Surrogate-model predictions

## R-3m NaLuS2(10-14) on Ibam SiSe2(010)
ML-predicted r2SCAN+rVV10 results
work of separation: 0.24 J/m²

## TiSi$_{2}$(111) (Fddd) grown on BaCl$_{2}$(100)
ML-predicted r2SCAN+rVV10 results
remark: this method failed a lab check: work of separation
work of separation: 0.33 J/m²

## Co$_{2}$FeAl(100) grown on ThTe(110)
ML-predicted r2SCAN+rVV10 results
work of separation: 3.34 J/m²

## Ni$_{3}$S$_{2}$(10$\bar{1}$1) grown on NbGa$_{3}$(001)
ML-predicted r2SCAN+rVV10 results
work of separation: 1.84 J/m²